Estimates for ideal, clean interfaces

Q: What does ML-estimated r²SCAN+rVV10 give for P21/m TaS3(10-2) on Im-3m Fe(111)?
A: The separation work is 2.33 J m⁻².

Task: estimate the ML-estimated r²SCAN+rVV10 result for the I4̄ Zr₃Te(101)/Fm3̄m thorium(110) interface.
Answer: separation work 2.3 J m⁻²

Task: estimate the ML-estimated r²SCAN+rVV10 result for Pmmn CuTe(001) on I4/mcm Co2B(101).
Answer: separation work 1.23 J m⁻²

Q: What does ML-estimated r²SCAN+rVV10 give for the Fd3̄m Pd₁₃Te₃(111)/F4̄3m indium antimonide (111)A interface (remark: this method failed a lab check: work of separation)?
A: The separation work is 2.58 J m⁻².

Task: estimate the ML-estimated r²SCAN+rVV10 result for the F4̄3m aluminum phosphide (110)/P2₁/m PbTi₃O₇(100) interface.
Answer: separation work 1.16 J m⁻²

Q: What does ML-estimated r²SCAN+rVV10 give for Fm-3m Fe3Al(110) on Fm-3m Al(100)?
A: The separation work is 3.24 J m⁻².

Task: estimate the ML-estimated r²SCAN+rVV10 result for the Fm3̄m rubidium hexachloroplumbate (110)/Fm3̄m strontium fluoride (110) interface.
Answer: separation work 0.19 J m⁻²

Q: What does ML-estimated r²SCAN+rVV10 give for the P6/mmm BaAg₅(112̄1)/I4/mcm pentaniobium trisilicide (101) interface?
A: The separation work is 2.55 J m⁻².

Task: estimate the ML-estimated r²SCAN+rVV10 result for the Fm3̄m PtIn₂(111)/Fd3̄m silicon(100) interface (remark: this method failed a lab check: work of separation).
Answer: separation work 1.77 J m⁻²

Task: estimate the ML-estimated r²SCAN+rVV10 result for I-4 InPS4(100) on P21/c La2Si2O7(001).
Answer: separation work 1.44 J m⁻²

Task: estimate the ML-estimated r²SCAN+rVV10 result for the R3̄m NaScO₂(101̄4)/F4̄3m cadmium selenide (110) interface.
Answer: separation work 0.41 J m⁻²

Task: estimate the ML-estimated r²SCAN+rVV10 result for the Fm3̄m calcium oxide (100)/I4̄2d magnesium germanium phosphide (101) interface.
Answer: separation work 0.65 J m⁻²

Task: estimate the ML-estimated r²SCAN+rVV10 result for barium(110) deposited on V-terminated SrVO₃(001) (cubic perovskite type) (remark: this method has passed no lab check, and failed one on pairs that react).
Answer: ideal work of separation (W_sep) 2.14 J m⁻²

Q: What does ML-estimated r²SCAN+rVV10 give for the Fm3̄m scandium antimonide (100)/R3̄m thallium antimony telluride (112̄0) interface (remark: this method failed a lab check: work of separation)?
A: The separation work is 0.49 J m⁻².

Q: What does ML-estimated r²SCAN+rVV10 give for the I4/mmm molybdenum disilicide (101)/P6₃/mmc lutetium(101̄0) interface?
A: The separation work is 3.53 J m⁻².

Q: What does ML-estimated r²SCAN+rVV10 give for the Pm3̄m LuPd(110)/Fd3̄m germanium(111) interface (remark: this method failed a lab check: work of separation)?
A: The separation work is 2.59 J m⁻².